Approximate values: calculated results with some random noise added.

Next is PbS(100) deposited on Ca3PN(100), where approximate r2SCAN+rVV10 with HSE06 band edges puts the valence band offset (PbS relative to Ca3PN) at about -1.1 eV.
Within approximate r2SCAN+rVV10 with HSE06 band edges, the valence band offset (TiPtGe relative to PbS) for TiPtGe(100) deposited on PbS(100) comes to about -0.05 eV.
Method: approximate r2SCAN+rVV10 with HSE06 band edges; property: valence band offset (GaSb relative to RbLaSe2); structure: GaSb(110) deposited on RbLaSe2(10-14); value: 0.22 eV.
System: LaOF(100) deposited on Zn2SnO4(001) [spinel (100)]; functional: approximate r2SCAN+rVV10 with HSE06 band edges; valence band offset (LaOF relative to Zn2SnO4): about 0.11 eV.
The approximate r2SCAN+rVV10 with HSE06 band edges functional places the valence band offset (Ga2AsP relative to K2SiF6) for Ga2AsP(100) [zincblende (110)] deposited on K2SiF6(110) at 5.7 eV.
The valence band offset (SnO relative to As2Te3) for SnO(001) deposited on As2Te3(001), according to approximate r2SCAN+rVV10 with HSE06 band edges, is about 0.32 eV.
The short answer is that the approximate r2SCAN+rVV10 with HSE06 band edges valence band offset (Sr3GeO relative to NbFeSb) for Sr3GeO(100) deposited on NbFeSb(110) is 1.39 eV.
System: MnS(100) deposited on AlP(110); functional: approximate r2SCAN+rVV10 with HSE06 band edges; valence band offset (MnS relative to AlP): about -0.61 eV.
Within the approximate r2SCAN+rVV10 with HSE06 band edges approximation, the valence band offset (ZrO2 relative to Ba2HfS4) for P42/nmc ZrO2(001) on I4/mmm Ba2HfS4(001) takes the value -2.31 eV.
Method: approximate r2SCAN+rVV10 with HSE06 band edges; property: valence band offset (TaBO4 relative to GaN); structure: TaBO4(110) deposited on cubic GaN(110); value: -1.66 eV.
For the valence band offset (BeO relative to GeS) of BeO(10-10) deposited on GeS(100), approximate r2SCAN+rVV10 with HSE06 band edges yields about -3.8 eV.
Entry for Pnma Sb2Se3(101) on P-43m Cu3TaS4(110): approximate r2SCAN+rVV10 with HSE06 band edges valence band offset (Sb2Se3 relative to Cu3TaS4) = about -0.63 eV.
For a system consisting of BeF2(10-10) deposited on K3Sb(0001), the approximate r2SCAN+rVV10 with HSE06 band edges valence band offset (BeF2 relative to K3Sb) is -7.6 eV.
In the case of HfS2(0001) deposited on Dy2O3(110) (remark: 4f levels left out), the valence band offset (HfS2 relative to Dy2O3) from approximate r2SCAN+rVV10 with HSE06 band edges is -0.1 eV.
For cubic PbTiO3(100) deposited on AlSb(100), the valence band offset (PbTiO3 relative to AlSb) at the approximate r2SCAN+rVV10 with HSE06 band edges level of theory is about -1.19 eV.
The entry for CaIr2P2(0001) deposited on RbHoO2(0001) (remark: 4f levels left out) records the approximate r2SCAN+rVV10 with HSE06 band edges valence band offset (CaIr2P2 relative to RbHoO2) as 0.45 eV.
